Estimated by a model fitted to DFT

Q: What does ML-estimated r2SCAN+rVV10 give for a film of SrMg(110) on Cr2AlC(10-10)?
A: The work of separation is 1.52 J/m².

Task: estimate the ML-estimated r2SCAN+rVV10 result for Pm-3m HoHg(110) on Pm-3m YMg(100).
Answer: work of separation 2.13 J/m²

Task: estimate the ML-estimated r2SCAN+rVV10 result for Fm-3m Pd(110) on P42/mnm ZnF2(101) (remark: this method failed a lab check: work of separation).
Answer: work of separation 0.92 J/m²

Q: What does ML-estimated r2SCAN+rVV10 give for Pm-3m VRh3(100) on Fd-3m PrMg2(100)?
A: The work of separation is 3.71 J/m².